Rough figures, taken from calculations and perturbed at random

monoclinic hafnium oxide (P21/c), hydrogen interstitial complexed with a zirconium atom occupying a hafnium lattice site / approximate hybrid DFT (HSE06) / binding energy of the complex (isolated defects minus complex) for Zr_Hf^× + H_i′ → (Zr_Hf-H_i)′ 0.18 eV
monoclinic ZrO2 (P21/c), Ca on Zr's site next to a vacancy of O / approximate hybrid DFT (HSE06) (remark: the host may rearrange around Ca_Zr–v_O(+2); a lower state of Ca_Zr–v_O(+2) may be missing; the host may rearrange around Ca_Zr(0)) / binding energy of the complex (isolated defects minus complex) for Ca_Zr^× + V_O^•• → (Ca_Zr-V_O)^•• 0.85 eV